# A fitted model's guesses for materials that may not exist (not simulated directly)

* MgSi5C5 in P3m1, no. 156: ML-r²SCAN shear elastic modulus 167 GPa
* rubidium yttrium mercury telluride (RbYHgTe3) in Cmcm, no. 63, neutral missing tellurium atom, under tellurium-rich conditions: ML-r²SCAN+rVV10 ΔEf 1.52 eV
* calcium zirconate (CaZrO3) in Pnma, no. 62, aluminum-on-zirconium substitution: ML-HSE (remark: further charges may be stable) (0/1−) CTL above the VBM 0.93 eV
* LaIrAsH in P4/nmm, (101) surface: ML-r²SCAN specific surface energy 1.03 J m-2